Estimated by a model fitted to DFT

4H-SiC (P63mc), single Ge atom replacing Si in the first coordination shell of the Mn_i defect
functional: ML-predicted HSE06
remark: shallow levels aren't counted
charge transition level (+3/+2) below the conduction band minimum: 3.03 eV

diamond cubic Si (Fd-3m), substitutional Ag on the Si sublattice paired with interstitial Si
functional: surrogate HSE06
remark: shallow levels aren't counted
ε(+1/0) measured down from the conduction band edge: 0.47 eV

θ-Al2O3 (C2/m), substitutional Sc on the Al site next to the Ba_Al substitutional defect
functional: ML-HSE06
pair binding energy at total charge +1: 0.27 eV

h-BN (P63/mmc), vacancy on the B sublattice paired with the Nb-on-B substitution at nearest-neighbour distance
functional: surrogate HSE06
remark: shallow levels aren't counted
-1/-2 ionization level above the VBM: 4.51 eV